Estimated by a model fitted to DFT

We ran surrogate r2SCAN+rVV10 on potassium niobate (100)/La2GeI2(0001) and found that its work of separation is 0.26 J/m².
When neodymium monosulfide (100)/scandium antimonide (100) is calculated with surrogate r2SCAN+rVV10, the work of separation is 1.42 J/m².
When diplatinum silicide (101)/hexagonal molybdenum disulfide (0001) is calculated with surrogate r2SCAN+rVV10 (remark: this method failed a lab check: work of separation), the work of separation is 0.73 J/m².
We ran surrogate r2SCAN+rVV10 on calcium(100)/HfW2(111) and found that its work of separation is 2.38 J/m².
We ran surrogate r2SCAN+rVV10 on LaRh(010)/arsenic telluride (100) (remark: this method failed a lab check: work of separation) and found that its work of separation is 1.37 J/m².
When titanium diantimonide (112)/lithium bromide (110) is calculated with surrogate r2SCAN+rVV10 (remark: this method failed a lab check: work of separation), the work of separation is 0.53 J/m².
When Pm-3m TiRe(110) on P-62m Pd2Si(10-10) is calculated with surrogate r2SCAN+rVV10, the work of separation is 4.52 J/m².
We ran surrogate r2SCAN+rVV10 on Fm-3m BaS(100) on Pnma TcP3(100) and found that its work of separation is 0.51 J/m².
When Im-3m Mo(110) on F-43m ScNiBi(110) is calculated with surrogate r2SCAN+rVV10 (remark: this method failed a lab check: work of separation), the work of separation is 3.45 J/m².
We ran surrogate r2SCAN+rVV10 on digallium pentatelluride (121)/BaCu4S3(021) and found that its work of separation is 0.7 J/m².
We ran surrogate r2SCAN+rVV10 on P63/mcm Ti5Si3(10-10) on Pnnm Zr2Se(100) and found that its work of separation is 2.55 J/m².
We ran surrogate r2SCAN+rVV10 on P-3m1 NiTe2(0001) on Cmcm ScSi(010) and found that its work of separation is 1.47 J/m².
We ran surrogate r2SCAN+rVV10 on HgIn(01-12)/copper indium telluride (103) (remark: this method failed a lab check: work of separation) and found that its work of separation is 0.82 J/m².
We ran surrogate r2SCAN+rVV10 on ZrRh3(111)/SrTl(100) and found that its work of separation is 2.54 J/m².
We ran surrogate r2SCAN+rVV10 on Sr4As2O(001)/bismuth oxychloride (001) and found that its work of separation is 0.42 J/m².
When Zn(0001) on MgB2(10−11) (aluminium diboride structure) is calculated with surrogate r2SCAN+rVV10 (remark: this method has passed no lab check, and failed one on pairs that react), the work of separation is 1.66 J/m².
When PdCu3(110)/RbDyO2(10-14) is calculated with surrogate r2SCAN+rVV10 (remark: this method failed a lab check: work of separation), the work of separation is 1.34 J/m².
When tantalum monoboride (111)/cubic tantalum nitride (100) is calculated with surrogate r2SCAN+rVV10, the work of separation is 3.47 J/m².
We ran surrogate r2SCAN+rVV10 on Mg(0001) on KBr(001) (rock salt structure) (remark: this method failed a lab check: a work of adhesion's change between two substrates) and found that its work of separation is 0.19 J/m².
We ran surrogate r2SCAN+rVV10 on LaRh2(111)/hexagonal molybdenum ditelluride (0001) (remark: this method failed a lab check: work of separation) and found that its work of separation is 1.25 J/m².
We ran surrogate r2SCAN+rVV10 on Pm-3m TiRu(110) on Fm-3m Yb(100) and found that its work of separation is 2.64 J/m².
We ran surrogate r2SCAN+rVV10 on CuMnAs(001)/RbSmSe2(10-14) (remark: this method failed a lab check: work of separation) and found that its work of separation is 1.04 J/m².
We ran surrogate r2SCAN+rVV10 on indium(101)/tungsten diboride (10-12) and found that its work of separation is 2.07 J/m².
When dirhodium phosphide (111)/MgBe2N2(0001) is calculated with surrogate r2SCAN+rVV10 (remark: this method failed a lab check: work of separation), the work of separation is 0.97 J/m².